Estimates, from a fitted model

# ML-estimated thermal conductivity [W/(cm K)]; ML-estimated incompressibility [gigapascals]; ML-estimated Debye θ [K]; ML-estimated enthalpy of formation ΔH_f [eV atom⁻¹]; ML-estimated volume per atom [Å³]
Ag3NbSe4: 0.0099 23.1 159 -0.45 27.5
As3ISe4: 0.0095 19.7 169 -0.12 27.6
BaFO3V: 0.0189 60 316 -3.11 15.15
Co2PSn [Pnma]: 0.141 151 381 -0.35 13.79